Machine-learning estimates, not calculations

a zircon-type HfSiO4 (110)/tetragonal Cu2CdSiTe4 (001) junction was studied in ML-estimated r2SCAN+rVV10, where its work of separation per unit area equals 0.35 J/m².
Within ML-estimated r2SCAN+rVV10, a cubic BP (110)/half-Heusler DyNiSb (110) junction is found to have a work of separation per unit area of 2.04 J/m².
a body-centered cubic Na (110)/cubic CdS (110) junction was studied in ML-estimated r2SCAN+rVV10 (remark: this method failed a lab check: work of separation), where its work of separation per unit area equals 0.9 J/m².
a tetragonal Sn (101)/cubic PbSe (100) junction was studied in ML-estimated r2SCAN+rVV10 (remark: this method failed a lab check: work of separation), where its work of separation per unit area equals 0.65 J/m².
I-42m Cu2HgGeS4(110) on I-42d CuAlS2(110) was studied in ML-estimated r2SCAN+rVV10, where its work of separation per unit area equals 1.08 J/m².
a tetragonal W2B (211)/body-centered cubic W (100) junction was studied in ML-estimated r2SCAN+rVV10, where its work of separation per unit area equals 5.96 J/m².
a cubic HfN (100)/cubic TiIr3 (110) junction was studied in ML-estimated r2SCAN+rVV10, where its work of separation per unit area equals 3.71 J/m².
a cubic HoTl (110)/orthorhombic PtSi (101) junction was studied in ML-estimated r2SCAN+rVV10, where its work of separation per unit area equals 2.81 J/m².
Within ML-estimated r2SCAN+rVV10, a fcc Cu (110)/monoclinic Cu6Sn5 (001) junction is found to have a work of separation per unit area of 2.71 J/m².
Within ML-estimated r2SCAN+rVV10, the Au (001)–Nb-terminated Nb2AlC (0001) interface (remark: this method has passed no lab check, and failed one on pairs that react) is found to have an interface separation energy of 4.38 J/m².
an orthorhombic BaI2 (001)/cubic BaS (100) junction was studied in ML-estimated r2SCAN+rVV10, where its work of separation per unit area equals 0.38 J/m².
Within ML-estimated r2SCAN+rVV10, a tetragonal WSi2 (001)/trigonal Ni2In3 (0001) junction is found to have a work of separation per unit area of 2.09 J/m².
Within ML-estimated r2SCAN+rVV10, I41/amd ScPO4(100) on I41/amd HfSiO4(100) is found to have a work of separation per unit area of 2.36 J/m².
Within ML-estimated r2SCAN+rVV10, a cubic YNiBi (110)/cubic KBr (100) junction is found to have a work of separation per unit area of 0.42 J/m².
a monoclinic HfZrO4 (102) [ferroelectric hafnia (210)]/HfO2 (011) [Pbca] junction was studied in ML-estimated r2SCAN+rVV10, where its work of separation per unit area equals 3.53 J/m².
Fm-3m TaC(100) on P-3m1 Er2O2Se(0001) was studied in ML-estimated r2SCAN+rVV10 (remark: this method failed a lab check: work of separation), where its work of separation per unit area equals 1.6 J/m².
a NaCl-type KI (100)/hexagonal CdS (10-10) junction was studied in ML-estimated r2SCAN+rVV10, where its work of separation per unit area equals 0.3 J/m².
the W (110)–BiOCl (001) interface was studied in ML-estimated r2SCAN+rVV10 (remark: this method failed a lab check: a work of adhesion's change between two substrates), where its interface separation energy equals 0.6 J/m².
a cubic ZrRu (110)/cubic AlAs (110) junction was studied in ML-estimated r2SCAN+rVV10 (remark: this method failed a lab check: work of separation), where its work of separation per unit area equals 2.68 J/m².
I4/mmm WSi2(001) on P-3m1 SnSe2(0001) was studied in ML-estimated r2SCAN+rVV10 (remark: this method failed a lab check: work of separation), where its work of separation per unit area equals 1.28 J/m².
Within ML-estimated r2SCAN+rVV10, a polar orthorhombic ZrO2 (110)/rhombohedral B (11-20) junction is found to have a work of separation per unit area of 3.11 J/m².
a hexagonal Re (10-10)/L12 ThRh3 (100) junction was studied in ML-estimated r2SCAN+rVV10, where its work of separation per unit area equals 5.14 J/m².
Cmcm ScGe(010) on R-3m SrCN2(01-12) was studied in ML-estimated r2SCAN+rVV10 (remark: this method failed a lab check: work of separation), where its work of separation per unit area equals 1.22 J/m².
a cubic LuPd (100)/body-centered cubic V (100) junction was studied in ML-estimated r2SCAN+rVV10, where its work of separation per unit area equals 3.49 J/m².
a hexagonal NiSb (10-10)/cubic TiRu (100) junction was studied in ML-estimated r2SCAN+rVV10, where its work of separation per unit area equals 2.83 J/m².
a hexagonal TaB2 (0001)/cubic TmMg (100) junction was studied in ML-estimated r2SCAN+rVV10, where its work of separation per unit area equals 4.28 J/m².
Within ML-estimated r2SCAN+rVV10, Pm-3m YZn(100) on Pm-3m Cu3Au(100) is found to have a work of separation per unit area of 3.71 J/m².
a TiSi2 (111) [Fddd]/tetragonal TmOI (001) junction was studied in ML-estimated r2SCAN+rVV10 (remark: this method failed a lab check: work of separation), where its work of separation per unit area equals 0.27 J/m².
Within ML-estimated r2SCAN+rVV10, Pnma PtGe(011) on Cmcm YSi(010) is found to have a work of separation per unit area of 2.13 J/m².
a cubic HoTl (100)/tetragonal Ti5Se4 (110) junction was studied in ML-estimated r2SCAN+rVV10, where its work of separation per unit area equals 1.82 J/m².
a rhombohedral LiCoO2 (0001)/orthorhombic SnWO4 (010) junction was studied in ML-estimated r2SCAN+rVV10, where its work of separation per unit area equals 1.12 J/m².
Within ML-estimated r2SCAN+rVV10, a marcasite-type OsSb2 (010)/zircon-type HfSiO4 (100) junction is found to have a work of separation per unit area of 0.65 J/m².